Estimates, from a fitted model

For each compound: ML-estimated total thermal conductivity [W m⁻¹ K⁻¹]; ML-estimated atomic volume [Å^3]; ML-estimated formation enthalpy [eV atom⁻¹]; ML-estimated melting point [K]; ML-estimated linear thermal expansion coefficient [10⁻⁶/K]
DyKO8W2 | 2.89 13.19 -2.71 1584 10
Er3Mg0.5SiS6.98O0.02 | 1.08 20.4 -1.88 1573 11
B2CdSe4 | 2.51 20.3 -0.37 1068 9
N0.95As0.05 | 1.63 17.55 0.47 138 32
H6O6Rb2Sn | 1.44 11.40 -1.46 808 22
In2Se5 | 0.71 27.5 -0.43 889 14
Ho3O7P | 1.99 12.52 -3.64 2187 9
Cd2Sn [Fm-3m] | 38.2 25.6 -0.01 532 21
CaMg0.3Zn1.7Sb2 | 1.80 25.5 -0.56 1218 16
O2RbSb | 1.55 21.0 -1.65 937 24
Cd0.53Hg0.47Te | 1.21 33.8 -0.33 1068 4.2
LaS4Tl2 | 0.72 26.2 -1.04 1051 17
Cs3F15Mo2 | 0.88 18.49 -2.76 532 31
CsN2V | 5.9 18.51 -0.84 1532 14
Se3Sn2Zn | 0.87 25.5 -0.53 943 17
Rb21Ga2Sn3P13 | 0.72 34.2 -0.53 950 27
Ca3.9Ba0.1ErB3O10 | 2.25 12.50 -3.29 1805 7.1
BaFe1.81Co0.19As2 | 2.04 20.5 -0.63 1514 14
GaNb4Te8 | 1.31 26.6 -0.58 1482 12
ClNd3O4 | 3.11 17.43 -3.62 2192 12
MgSiH8O4F6 | 1.46 9.05 -2.10 477 24
P4PdSi3 | 9.0 17.94 -0.36 1341 5.9
DyTaS4 | 1.63 21.5 -1.60 1661 10
Zr9S1.9O0.1 | 2.22 20.8 -0.76 1807 9